1. CaGeO<sub>3</sub> [R-3, no. 148], (0001)-oriented surface: ML-r2SCAN+rVV10 ionisation energy 3.81 eV
2. InGaTeO6 [P-31c], (10-13) surface: ML-r2SCAN meta-GGA ionisation energy 7.23 eV
3. Ba<sub>2</sub>MnSnO<sub>6</sub> [Fm-3m, no. 225], (100)-oriented surface: ML-r2SCAN+U ionisation energy 4.34 eV
4. CdAl4As3PSe [R3m], (11-20) surface: ML-r2SCAN+rVV10 ionisation energy 5.69 eV
5. BaSr<sub>2</sub>TeO<sub>6</sub> [R-3, no. 148], (0001)-oriented surface: ML-r2SCAN meta-GGA ionisation energy 3.48 eV
6. Ba<sub>3</sub>Zn<sub>2</sub>Sc<sub>2</sub>P<sub>2</sub>O<sub>5</sub> [I4/mmm, no. 139], (110)-oriented surface: ML-r2SCAN meta-GGA ionisation energy 3.13 eV
7. Ga<sub>6</sub>Ge<sub>4</sub>O<sub>15</sub> [P3, no. 143], (01-11)-oriented surface: ML-r2SCAN meta-GGA ionisation energy 6.42 eV
8. Li<sub>2</sub>SrSnSe<sub>4</sub> [I-42m, no. 121], (001)-oriented surface: ML-r2SCAN+rVV10 ionisation energy 5.35 eV
9. As<sub>2</sub>S<sub>3</sub> [P3<sub>1</sub>, no. 144], (11-25)-oriented surface: ML-r2SCAN meta-GGA ionisation energy 5.85 eV
10. LiGaGe<sub>2</sub>N<sub>4</sub> [I-42m, no. 121], (100)-oriented surface: ML-r2SCAN meta-GGA ionisation energy 5.51 eV
11. Cs<sub>2</sub>BaSc<sub>2</sub>BeBr<sub>16</sub> [Cc, no. 9], (010)-oriented surface: ML-r2SCAN+rVV10 ionisation energy 6.81 eV
12. CaSnBiSbCl<sub>14</sub> [Pm, no. 6], (101)-oriented surface: ML-r2SCAN meta-GGA ionisation energy 7.95 eV
13. AgMg2GaS4 [I-42m], (102) surface: ML-r2SCAN+rVV10 ionisation energy 5.96 eV
14. LiTlAgInS<sub>4</sub> [I-4, no. 82], (112)-oriented surface: ML-r2SCAN meta-GGA ionisation energy 5.90 eV
15. PtGeBr4 [P-1], (011) surface: ML-r2SCAN+rVV10 ionisation energy 6.40 eV
16. C<sub>14</sub>H<sub>8</sub>CuN<sub>6</sub>O<sub>2</sub> [P-1, no. 2], (21-1)-oriented surface: ML-r2SCAN meta-GGA ionisation energy 6.08 eV